Machine-learning estimates, not calculations

| formula | symmetry | system | functional | remark | result |
|---|---|---|---|---|---|
| monoclinic gallium oxide | - | scandium–molybdenum defect pair (Sc_Ga–Mo_Ga) | ML-HSE06 | shallow levels aren't counted | (1+/0) level relative to the valence band maximum 3.13 eV |
| hexagonal boron nitride | - | lanthanum–arsenic defect pair (La_B–As_B) | ML-predicted HSE06 | shallow levels aren't counted | (0/1-) level relative to the valence band maximum 4.83 eV |
| 2H-tungsten diselenide | P6_3/mmc, No. 194 | nitrogen–calcium defect pair (N_Se–Ca_W) | ML-HSE06 | shallow levels aren't counted | (0/1-) level relative to the valence band maximum 0.28 eV |
| monoclinic hafnium oxide | P2_1/c, No. 14 | lithium–hydrogen defect pair (Li_i–H_i) | ML-predicted HSE06 | shallow levels aren't counted | (0/2-) level relative to the valence band maximum 5.69 eV |
| hexagonal germanium dioxide | - | hafnium–carbon defect pair (Hf_Ge–C_O) | ML-estimated HSE06 | shallow levels aren't counted | (1+/0) level relative to the valence band maximum 2.98 eV |
| α-alumina | R-3c, No. 167 | antimony–arsenic defect pair (Sb_Al–As_Al) | surrogate HSE06 | shallow levels aren't counted | (2-/4-) level relative to the valence band maximum 7.47 eV |
| wurtzite gallium nitride | P6_3mc, No. 186 | nitrogen–beryllium defect pair (N_i–Be_i) | ML-estimated HSE06 | shallow levels aren't counted | (2+/1+) level relative to the valence band maximum 0.95 eV |
| cubic indium phosphide | F-43m, No. 216 | zinc–calcium defect pair (Zn_In–Ca_In) | ML-HSE06 | shallow levels aren't counted | (1-/2-) level relative to the valence band maximum 0.31 eV |
| β-silicon nitride | - | tin–magnesium defect pair (Sn_Si–Mg_Si) | ML-HSE06 | shallow levels aren't counted | (1+/0) level relative to the valence band maximum 0.07 eV |
| B4 zinc oxide | - | copper–hafnium defect pair (Cu_i–Hf_Zn) | ML-estimated HSE06 | shallow levels aren't counted | (3+/1+) level relative to the valence band maximum 2.32 eV |
| alpha-quartz silica | P3_221, No. 154 | lithium–potassium defect pair (Li_i–K_i) | surrogate HSE06 | shallow levels aren't counted | (2+/0) level relative to the valence band maximum 5.03 eV |
| diamond-cubic germanium | Fd-3m, No. 227 | oxygen–magnesium defect pair (O_i–Mg_Ge) | estimated HSE06 | shallow levels aren't counted | (0/2-) level relative to the valence band maximum 0.1 eV |
| carbon (C) | Fd-3m, No. 227 | nitrogen–arsenic defect pair (N_i–As_C) | ML-HSE06 | shallow levels aren't counted | (1+/0) level relative to the valence band maximum 1.79 eV |
| diamond cubic Si | Fd-3m | Te on Si's site next to interstitial Cu | estimated HSE06 | shallow levels aren't counted | (3+/2+) level relative to the valence band maximum 0.15 eV |
| 4H-SiC | P63mc | Li on C's site next to interstitial Mn | ML-estimated HSE06 | shallow levels aren't counted | (0/1-) level relative to the valence band maximum 2.1 eV |
| monoclinic zirconia | P2_1/c, No. 14 | vacancy–calcium defect pair (V_Zr–Ca_Zr) | ML-predicted HSE06 | shallow levels aren't counted | (0/2-) level relative to the valence band maximum 1.53 eV |
| bixbyite yttrium oxide | - | chlorine–gallium defect pair (Cl_i–Ga_Y) | surrogate HSE06 | shallow levels aren't counted | (2+/1+) level relative to the valence band maximum 0.6 eV |
| rhombohedral lanthanum aluminate | R-3c, No. 167 | vacancy–phosphorus defect pair (V_La–P_La) | surrogate HSE06 | shallow levels aren't counted | (1+/0) level relative to the valence band maximum 0.47 eV |
| wurtzite aluminum nitride | - | manganese–magnesium defect pair (Mn_Al–Mg_Al) | surrogate HSE06 | shallow levels aren't counted | (0/1-) level relative to the valence band maximum 1.84 eV |
| rutile titanium dioxide | P4_2/mnm, No. 136 | manganese–lanthanum defect pair (Mn_Ti–La_Ti) | ML-HSE06 | shallow levels aren't counted | (2+/1+) level relative to the valence band maximum 0.33 eV |
| InGaZnO4 | P2/m | As on In's site next to interstitial H, an ordered alloy | ML-estimated HSE06 | shallow levels aren't counted | (3+/1+) level relative to the valence band maximum 1.98 eV |
| 2H-molybdenum disulfide | P6_3/mmc, No. 194 | hydrogen–beryllium defect pair (H_i–Be_i) | surrogate HSE06 | shallow levels aren't counted | (1+/0) level relative to the valence band maximum 1.34 eV |
| tetragonal strontium titanate | I4/mcm, No. 140 | chlorine–phosphorus defect pair (Cl_i–P_O) | ML-estimated HSE06 | shallow levels aren't counted | (1+/1-) level relative to the valence band maximum 2.23 eV |
| Si2N2O | Cmc21 | Y on Si's site next to interstitial Co | ML-HSE06 | shallow levels aren't counted | (1-/2-) level relative to the valence band maximum 5.71 eV |